Estimated by a model fitted to DFT

formula  theory  remark  result
rutile-structured SiO₂(110) covered by Be(0001)  ML-r2SCAN+rVV10  this method failed a lab check: a work of adhesion's change between two substrates  separation work 0.77 J m-2
Co(110) [Fm3̄m]/ThSe₂(101) [Pnma] interface  ML-r2SCAN+rVV10  this method failed a lab check: work of separation  ideal work of separation (W_sep) 1.98 J m-2
Cmcm Hf3AlN(010) on R-3c InF3(0001)  ML-r2SCAN+rVV10  this method failed a lab check: work of separation  ideal work of separation (W_sep) 3.27 J m-2
SnO₂(100) [P4₂/mnm]/AlP(110) [F4̄3m] interface  ML-r2SCAN+rVV10  -  ideal work of separation (W_sep) 2.22 J m-2
Fm-3m Al(100) on Pm-3m ScAl3(111)  ML-r2SCAN+rVV10  -  ideal work of separation (W_sep) 2.1 J m-2
MgI₂(0001) [P3̄m1]/BaF₂(111) [Fm3̄m] interface  ML-r2SCAN+rVV10  -  ideal work of separation (W_sep) 0.25 J m-2
Pm-3m HoTl(111) on I4/mmm Sr2TiO4(001)  ML-r2SCAN+rVV10  this method failed a lab check: work of separation  ideal work of separation (W_sep) 1.34 J m-2
Fm-3m CaTe(100) on Fm-3m MnO(100)  ML-r2SCAN+rVV10  -  ideal work of separation (W_sep) 0.59 J m-2
TaSe₃(001) [P2₁/m]/Ge(110) [Fd3̄m] interface  ML-r2SCAN+rVV10  this method failed a lab check: work of separation  ideal work of separation (W_sep) 0.87 J m-2
Ga₂AsP(112) [P4̄m2] [zincblende (110)]/La₂Zr₂O₇(110) [Fd3̄m] interface  ML-r2SCAN+rVV10  -  ideal work of separation (W_sep) 0.9 J m-2
Ta(110) [Im3̄m]/LaGaO₃(100) [Pnma] interface  ML-r2SCAN+rVV10  this method failed a lab check: work of separation  ideal work of separation (W_sep) 2.89 J m-2
Fm-3m Al(100) on P-421m AgYTe2(101)  ML-r2SCAN+rVV10  this method failed a lab check: work of separation  ideal work of separation (W_sep) 0.84 J m-2
Cu(100) [Fm3̄m]/MgH₂(100) [P4₂/mnm] interface  ML-r2SCAN+rVV10  this method failed a lab check: work of separation  ideal work of separation (W_sep) 1.59 J m-2
Pt₃Te₄(0001) [R3̄m]/Ni₃Sn₄(201̄) [C2/m] interface  ML-r2SCAN+rVV10  -  ideal work of separation (W_sep) 1.06 J m-2
SiTe₂(0001) [P3̄m1]/SnS₂(0001) [P3̄m1] interface  ML-r2SCAN+rVV10  this method failed a lab check: work of separation  ideal work of separation (W_sep) 0.3 J m-2
BAs(110) [F4̄3m]/CdTe(110) [F4̄3m] interface  ML-r2SCAN+rVV10  -  ideal work of separation (W_sep) 0.57 J m-2
GaAs(100) [F4̄3m]/Li₂Te(111) [Fm3̄m] interface  ML-r2SCAN+rVV10  -  ideal work of separation (W_sep) 0.52 J m-2
W(110) [Im3̄m]/SrCaGe(100) [Pnma] interface  ML-r2SCAN+rVV10  this method failed a lab check: work of separation  ideal work of separation (W_sep) 1.16 J m-2
Ti(0001) [P6₃/mmc]/Bi₂O₂Se(103) [I4/mmm] interface  ML-r2SCAN+rVV10  this method failed a lab check: work of separation  ideal work of separation (W_sep) 3.84 J m-2
Ir(001) on Mo-ended Mo3Si(110) (A15 structure)  ML-r2SCAN+rVV10  this method has passed no lab check, and failed one on pairs that react  separation work 5.93 J m-2
NbAu₂(112̄0) [P6/mmm]/Rh(110) [Fm3̄m] interface  ML-r2SCAN+rVV10  -  ideal work of separation (W_sep) 4.6 J m-2
BaMg₂As₂(101̄1) [P3̄m1]/Mg₃Sb₂(011̄1) [P3̄m1] interface  ML-r2SCAN+rVV10  -  ideal work of separation (W_sep) 0.58 J m-2
W₅Si₃(101) [I4/mcm]/Rb₂Se(111) [Fm3̄m] interface  ML-r2SCAN+rVV10  this method failed a lab check: work of separation  ideal work of separation (W_sep) 0.94 J m-2
Cs₂TeBr₆(100) [Fm3̄m]/PbTiO₃(100) [Pm3̄m] interface  ML-r2SCAN+rVV10  -  ideal work of separation (W_sep) 0.21 J m-2